Output of a DFT surrogate for materials that may not exist

| compound | symmetry | method | formation energy [eV/atom] |
|---|---|---|---|
| C16H6F2N4 | No. 1 | ML-r2SCAN+rVV10 | 0.00 |
| TiCa3FeO6 | No. 167 | ML-r²SCAN | -2.95 |
| Ba2SiTe2S2 | No. 2 | ML-r2SCAN+rVV10 | -1.61 |
| W3NbO6Cl6 | No. 51 | ML-r²SCAN | -1.90 |